{"compound": "Ta2Be4Si3", "space_group": "P21/m", "method": "ML-r2SCAN+rVV10", "shear modulus of elasticity [GPa]": 123}
{"compound": "Cs2AlBiS4", "space_group": "I-4", "method": "ML-DFT (r2SCAN)", "orientation-averaged linear expansion coefficient α(300 K) [ppm/°C]": 21.1}
{"compound": "LiSc2SbO6", "space_group": "No. 14", "system": "absolute temperature 300 K", "method": "ML-DFT (r2SCAN)", "isotopically pure lattice thermal conductivity [W/m-K]": 2.91}
{"compound": "nickel monosulfide(0001)", "space_group": "No. 194", "system": "from the bulk band edges", "method": "ML-DFT (r2SCAN)", "ionisation energy [eV]": 5.82}
{"compound": "La3NdPa2VO14", "space_group": "No. 7", "method": "ML-DFT (r2SCAN)", "m_e* [mₑ]": 12.4}
{"compound": "MgIrGa(21-31)", "space_group": "No. 187", "method": "an ML model of the study of adsorption in HSE06+D4 (starting from r2SCAN's structures)", "HSE06-D4 adsorption energy of OH [eV]": -1.08}
{"compound": "BiSc0.25Al0.75O3/PbTiO3, strained to SrTiO3 (001)", "method": "an ML model of a dielectric-dependent hybrid+SOC", "remark": "this method failed a lab check", "valence band step from PbTiO3 to BiAl0.75Sc0.25O3 [eV]": -0.41}
{"compound": "cubic K2O(111)/cubic AlAs(110) heterojunction", "method": "ML-r2SCAN+rVV10 with HSE06 band edges", "valence band step from AlAs to K2O [eV]": 0.91}